glassy 88Al₂O₃–12Y₂O₃ (mol%) by ML-DFT (r2SCAN) (remark: a learned potential made the glass) → estimated electronic gap counting tail states 4.18 eV